Properties predicted by machine learning for known or invented materials (not calculations).

We ran ML-DFT (r2SCAN) on ZnCu₂Ta in P4/mmm, #123 and found that its absorptive part of the interband relative permittivity at 1 eV is 23.7. We ran ML-DFT (r2SCAN) on Ag₅Cu₁₄CrTi in P3̄, #147 and found that its maximum spin moment within an atomic sphere is 3.28 μ_B.